At the ML-HSE level, Mg on Ga's site in Cu3In2GaSe6 [C2] (remark: further charges may be stable) shows an acceptor ionization energy (0/-) of 0.05 eV.
At the ML-r²SCAN level, a La2Sn5/GaP(100) Schottky contact shows an interface energy per unit area of 0.19 J m-2.
At the ML-r²SCAN with hybrid band edges level, amorphous Hf0.7Ta0.3O1.31N0.56 on GaN (remark: a learned potential made the glass; this method failed a lab check) shows a conduction band offset (CBO, Hf0.7Ta0.3O1.31N0.56 minus GaN) of 0.83 eV.
At the ML-r²SCAN+rVV10 level, WAsPSe2 [P3m1] shows a CBM effective mass of 0.43 m_0.
At the ML-r²SCAN+D3 level, amorphous As27Ge13Si11Se29Te20 (remark: a learned potential made the glass) shows a formation energy per atom of -0.06 eV atom⁻¹.
At the ML-r²SCAN+rVV10 level, melt-quenched amorphous In2O3-Nb2O5-SnO2-ZnO (molar ratio 58.3:15.7:17.4:8.7) (remark: a learned potential made the glass) shows a volumetric mass density of 6.43 g/cm3.
At the ML-r²SCAN+rVV10 level, melt-quenched amorphous Al2O3-B2O3-BaO-SiO2 (molar ratio 26.6:17.3:30.2:25.9) (remark: a learned potential made the glass) shows a volumetric mass density of 3.30 g/cm3.
According to ML-r²SCAN with HSE06 band edges, Sc3In on CdTe(001) (remark: this method failed a lab check) has a φBn of 0.13 eV.